Machine-learning estimates, not calculations

Formula; Symmetry; System; Theory; Remark; Result
CuAu-I ordered InGaAs2; P-4m2; interstitial In beside an O_As substitution, an ordered alloy; surrogate HSE06; -; complex binding energy with E_F at mid-gap 0.41 eV
molybdenite (MoS2); P63/mmc; Mo_S substitution next to a molybdenum vacancy; ML-estimated HSE06; shallow levels aren't counted; transition level below conduction band (+1/0) 1.36 eV
wurtzite GaN; P63mc; Si_Ga substitution next to a Ni atom at an interstitial site; ML-estimated HSE06; -; energy lowering upon pairing, Si_Ga(+1) + Ni_i(+1) → Si_Ga–Ni_i(+2) -0.6 eV
bulk 2H-WSe2; -; Pd_i, q = 0; surrogate HSE06; -; migration barrier 1.01 eV
silicon (Si); -; pair made of an interstitial Cu atom and an interstitial vanadium atom; ML-estimated DFT-HSE06; shallow levels aren't counted; (+1/0) thermodynamic transition level above the valence band edge 0.69 eV
monoclinic ZrO2; -; As_O-Sc_Zr complex; surrogate HSE06; -; binding energy of the neutral pair 2.48 eV
bixbyite In2O3; -; single C atom replacing O paired with Nb at a site normally held by In at nearest-neighbour distance; ML-estimated HSE06; shallow levels aren't counted; ε(+8/+6) referenced to the valence band edge 0.91 eV
α-quartz SiO2; -; O_Si-V_O complex; ML-estimated HSE06; -; defect-pair binding energy for O_Si(-2) + v_O(0) → O_Si–v_O(-2) 2.13 eV
bixbyite Sc2O3; -; 0 state of Zr on interstitial sites; estimated r2SCAN; -; activation energy for migration 1.86 eV
SrTiO3; -; Bi_i^+5, tetragonal; ML-HSE06; -; diffusion barrier 2.21 eV
3C-SiC; F-43m; B occupying one Si site as a nearest neighbour of the N interstitial; surrogate HSE06; -; neutral complex dissociation energy 2.92 eV
monoclinic HfO2; -; substitutional P on the Hf site and Ti on the Hf sublattice on neighbouring sites; surrogate HSE06; shallow levels aren't counted; depth of the -2/-4 level below the CBM 0.44 eV